Estimates, from a fitted model

# ML-estimated formation enthalpy [eV/atom]; ML-estimated room-temperature thermal conductivity [W/(m K)]; ML-estimated Debye temperature Θ_D [kelvin]; ML-estimated incompressibility [gigapascals]
LiN: -0.33, 26, 576, 47.1
Hf₃S₄Br₈SeN₆: -0.61, 1.5, 150, 16.5
V₂Te₄O₁₃: -1.57, 1.7, 305, 40.4
TlPb₂F₇: -2.17, 0.74, 185, 51
MgSrSi₂O₆ (C2/c): -3.33, 4.4, 591, 105
Fe₄EuO₇: -2.04, 4.7, 466, 160
Fe₂SiO₅: -2.21, 7.5, 602, 162
NbAl₁.₈₁Cu₀.₁₉: -0.42, 15, 495, 143
YbNa₄KP₂O₉: -2.75, 2.8, 429, 65
K₂Sb: -0.54, 1.0, 174, 15.8
FeCr₂: 0.06, 12, 543, 206
CuGe₂ (Cmcm): 0.02, 42, 317, 90
Au₃Sc: -0.63, 52, 217, 134
I₆K₂Pd: -0.83, 0.69, 110, 14.4
Rh₂Ta (Fd3̄m): -0.49, 10, 318, 276
SrCe₀.₉₆Y₀.₀₄O₂.₉₇₅: -3.53, 3.3, 405, 112